Surrogate-model predictions

TiGe₂(001) with a cubic La(100) overlayer / ML-r2SCAN+rVV10 / work per unit area to separate the interface into two free surfaces: 2.55 J/m2
RhTe(10-10) with an IrGe₄(10-11) overlayer / ML-r2SCAN+rVV10 / work per unit area to separate the interface into two free surfaces: 1.27 J/m2
Pm-3m ScPd3(110) on I41md NbP(001) / ML-r2SCAN+rVV10 / work per unit area to separate the interface into two free surfaces: 3.89 J/m2
P6/mmm YSi2(10-11) on Fm-3m Au(100) / ML-r2SCAN+rVV10 / work per unit area to separate the interface into two free surfaces: 2.21 J/m2
RbTbSe₂(10-11) with an As(0001) overlayer / ML-r2SCAN+rVV10 (remark: this method failed a lab check: work of separation) / work per unit area to separate the interface into two free surfaces: 0.24 J/m2
CaCl₂(010) with a Pd(100) overlayer / ML-r2SCAN+rVV10 (remark: this method failed a lab check: work of separation) / work per unit area to separate the interface into two free surfaces: 0.77 J/m2
I4/mmm HfH2(101) on Fm-3m LiCl(100) / ML-r2SCAN+rVV10 (remark: this method failed a lab check: work of separation) / work per unit area to separate the interface into two free surfaces: 0.33 J/m2
AlF₃(0001) with a LiPd(10-10) overlayer / ML-r2SCAN+rVV10 (remark: this method failed a lab check: work of separation) / work per unit area to separate the interface into two free surfaces: 1.4 J/m2
Sr₂ZnN₂(001) with a NaCl(110) overlayer / ML-r2SCAN+rVV10 / work per unit area to separate the interface into two free surfaces: 0.48 J/m2
cubic CuI(110) with a Co₂MnSi(111) overlayer / ML-r2SCAN+rVV10 (remark: this method failed a lab check: work of separation) / work per unit area to separate the interface into two free surfaces: 1.59 J/m2
Fm-3m HfN(100) on I4/mmm Pt2Si(112) / ML-r2SCAN+rVV10 / work per unit area to separate the interface into two free surfaces: 2.98 J/m2
Ag(111) with a Ni₂Ge(001) overlayer / ML-r2SCAN+rVV10 / work per unit area to separate the interface into two free surfaces: 2.61 J/m2
I4/mmm WSi2(001) on P-3m1 Ni2In3(0001) / ML-r2SCAN+rVV10 / work per unit area to separate the interface into two free surfaces: 2.09 J/m2
BiOI(001) with a CrB₄(101) overlayer / ML-r2SCAN+rVV10 (remark: this method failed a lab check: work of separation) / work per unit area to separate the interface into two free surfaces: 0.62 J/m2
Y₂Si₂O₇(110) with a Ga₂AsP(100) [zincblende (110)] overlayer / ML-r2SCAN+rVV10 / work per unit area to separate the interface into two free surfaces: 0.7 J/m2
MgGeN₂(100) with a Cu(111) overlayer / ML-r2SCAN+rVV10 (remark: this method failed a lab check: work of separation) / work per unit area to separate the interface into two free surfaces: 1.99 J/m2
Fm-3m Ni(100) on Pm-3m ZrRu(111) / ML-r2SCAN+rVV10 / work per unit area to separate the interface into two free surfaces: 4.27 J/m2
AgGaSe₂(110) with a tetragonal GeO₂(101) overlayer / ML-r2SCAN+rVV10 / work per unit area to separate the interface into two free surfaces: 0.78 J/m2
PrSF(001) with a TiAl(110) overlayer / ML-r2SCAN+rVV10 (remark: this method failed a lab check: work of separation) / work per unit area to separate the interface into two free surfaces: 1.74 J/m2
TaB₂(10-12) with a FePt(001) overlayer / ML-r2SCAN+rVV10 / work per unit area to separate the interface into two free surfaces: 4.39 J/m2
Pnma Ir2Si(010) on P63/mmc Er(0001) / ML-r2SCAN+rVV10 / work per unit area to separate the interface into two free surfaces: 4.51 J/m2
P4/mmm BaNb4O6(100) on P-6m2 NbN(10-10) / ML-r2SCAN+rVV10 / work per unit area to separate the interface into two free surfaces: 3.88 J/m2
NdCd(110) with a ZrMo₂(100) overlayer / ML-r2SCAN+rVV10 / work per unit area to separate the interface into two free surfaces: 3.01 J/m2
C2/m CuAl(10-1) on Pm-3m LiTl(111) / ML-r2SCAN+rVV10 / work per unit area to separate the interface into two free surfaces: 1.77 J/m2
ZnWO₄(110) with an Er₂O₂Se(0001) overlayer / ML-r2SCAN+rVV10 / work per unit area to separate the interface into two free surfaces: 1.46 J/m2
C2/m Sr2Ru3O10(100) on I41/amd ScPO4(100) / ML-r2SCAN+rVV10 (remark: this method failed a lab check: work of separation) / work per unit area to separate the interface into two free surfaces: 0.76 J/m2
SrMoO₄(001) with a BeO(10-10) overlayer / ML-r2SCAN+rVV10 / work per unit area to separate the interface into two free surfaces: 0.68 J/m2
Ho₂O₂Se(0001) with a Nb₃Te(111) overlayer / ML-r2SCAN+rVV10 (remark: this method failed a lab check: work of separation) / work per unit area to separate the interface into two free surfaces: 2.05 J/m2
Fm-3m Ag(110) on Pm-3m YbPd(111) / ML-r2SCAN+rVV10 / work per unit area to separate the interface into two free surfaces: 2.4 J/m2
AlInAs₂(100) [zincblende (110)] with a GdScO₃(001) overlayer / ML-r2SCAN+rVV10 / work per unit area to separate the interface into two free surfaces: 1.96 J/m2
NbAs(103) with a PdGa(100) overlayer / ML-r2SCAN+rVV10 / work per unit area to separate the interface into two free surfaces: 1.7 J/m2
P63/mcm Zr5Si3(0001) on P6322 Ni3N(0001) / ML-r2SCAN+rVV10 / work per unit area to separate the interface into two free surfaces: 4.47 J/m2